Machine-learning estimates, not calculations

compound & space group & case & method & remark & result \\
\hline
cuprite Cu2O & - & Ti on interstitial sites in charge state +1 & estimated r2SCAN & - & activation energy for migration 0.43 eV \\
zinc-blende SiGe & - & complex of scandium on the germanium site and a Ni_i interstitial, an ordered alloy & surrogate HSE06 & shallow levels aren't counted & E(0/-1) − E_VBM 0.47 eV \\
monoclinic HfO2 & - & C on Hf's site next to Li on Hf's site & ML-estimated HSE06 & shallow levels aren't counted & energy of the -5/-7 transition above the valence band top 5.64 eV \\
β-Si3N4 & - & Sr on the Si sublattice as a nearest neighbour of In occupying one Si site & surrogate HSE06 & - & binding energy (positive if they attract) (Fermi level at mid-gap) -1.05 eV \\
bixbyite Y2O3 & - & Fe at an Y site next to Ge at an Y site & ML-estimated HSE06 & - & stabilization energy of the pair in Fe_Y(-1) + Ge_Y(-3) → Fe_Y–Ge_Y(-4) -0.21 eV \\
cubic InP & F-43m & Zn_In-Zr_In complex & estimated HSE06 & - & fixed-charge binding energy for Zn_In(-1) + Zr_In(+1) → Zn_In–Zr_In(0) 0.29 eV \\
quartz-type GeO2 & - & one Mo atom in place of a host Ge atom next to Y on the Ge sublattice & surrogate HSE06 & shallow levels aren't counted & +2/+1 level, VBM-referenced 0.68 eV \\
YOF & R-3m & interstitial Zr atom, q = +4, rhombohedral & ML-r2SCAN & - & migration enthalpy 2.15 eV \\
alpha-GaN & - & Al_Ga-Nb_Ga pair & estimated HSE06 & shallow levels aren't counted & +1/0 level relative to the VBM 2.69 eV \\
cubic diamond (C) & - & Ga on C's site next to interstitial Li & ML-predicted HSE06 & - & binding energy evaluated at mid-gap 1.9 eV \\
ZrO2 & P21/c & chromium migration by the interstitial mechanism, monoclinic, charge 0 & ML-r2SCAN & - & rate-limiting migration barrier 2.48 eV \\
α-quartz SiO2 & - & F on O's site next to interstitial C & estimated HSE06 & shallow levels aren't counted & thermodynamic +2/+1 level above the valence band 1.17 eV \\
alpha-SnO & P4/nmm & complex of substitutional Ga on the Sn sublattice and P replacing an O atom & surrogate HSE06 & - & complex binding energy, Ga_Sn(0) + P_O(-1) → Ga_Sn–P_O(-1) 0.38 eV \\
4H-SiC & P63mc & nearest-neighbor pair of interstitial oxygen and aluminum replacing a carbon atom & surrogate HSE06 & shallow levels aren't counted & position of the 0/-1 level above the VBM 2.02 eV \\
fluorite CaF2 & - & 1NN complex of Sn occupying one Ca site with Na occupying one Ca site & ML-estimated HSE06 & shallow levels aren't counted & +2/+1 transition level relative to the CBM (downward) 8.85 eV \\
α-Al2O3 & - & complex of Cl at an O site and a Ge_Al substitution & ML-HSE06 & - & energy released by the reaction Cl_O(+1) + Ge_Al(-1) → Cl_O–Ge_Al(0) 1.02 eV \\
cubic In2O3 & - & F_O-Cu_i complex & ML-estimated HSE06 & - & binding energy for F_O(+1) + Cu_i(+2) → F_O–Cu_i(+3) -0.7 eV \\
orthorhombic Si2N2O & - & O_N-Se_N complex & ML-predicted HSE06 & shallow levels aren't counted & 0/-2 level below the conduction band minimum 1.29 eV \\
rock-salt MgO & - & single In atom replacing Mg paired with substitutional N on the O site at nearest-neighbour distance & estimated HSE06 & - & binding energy (positive if they attract) (In_Mg(+1) + N_O(+1) → In_Mg–N_O(+2)) -0.56 eV \\
hafnon (HfSiO4) & - & complex of Be substituting for Hf and a Co_i interstitial & ML-predicted HSE06 & shallow levels aren't counted & +3/+2 ionization level above the VBM 0.35 eV \\
ZrSiO4 & - & interstitial C atoms with charge -2, zircon-type & estimated r2SCAN & - & migration barrier 1.26 eV \\
zinc-blende ZnS & F-43m & B on Zn's site next to Cl on S's site & ML-predicted HSE06 & shallow levels aren't counted & ε(+2/0) − E_V 2.41 eV \\
HfZrO4 & Pc & nearest-neighbor pair of a hafnium atom at an interstitial site and selenium replacing an oxygen atom, an ordered alloy & ML-HSE06 & shallow levels aren't counted & +6/+4 level, VBM-referenced 1.22 eV \\
beta-Ga2O3 & C2/m & complex of N substituting for O and a Na atom occupying a Ga site & ML-predicted HSE06 & - & binding energy at E_F = the host's own trapped hole's level 3.04 eV \\